ML-r²SCAN+rVV10 predicts that two-layer LuOBr (remark: this method failed a lab check) has a work of separation of 0.272 J/m².
ML-r²SCAN+rVV10 predicts that two-layer CdSeO3(H2O) (remark: this method failed a lab check) has a work of separation of 0.256 J/m².
ML-r²SCAN+rVV10 gives two-layer Co2TlS3 (remark: this method failed a lab check) a work of separation of 0.382 J/m².
ML-r²SCAN+rVV10 predicts that bilayer SInCl4 (remark: this method failed a lab check) has a work of separation of 0.196 J/m².
ML-r²SCAN+rVV10 predicts that two-layer ZnAsSe3 (remark: this method failed a lab check) has a work of separation of 0.275 J/m².
ML-r²SCAN+rVV10 gives two-layer LuTe3 (remark: this method failed a lab check) a work of separation of 0.391 J/m².
ML-r²SCAN+rVV10 gives two-layer Bi2Te2S (remark: this method failed a lab check) a work of separation of 0.289 J/m².
ML-r²SCAN+rVV10 gives two-layer SiP (remark: this method failed a lab check) a work of separation of 0.255 J/m².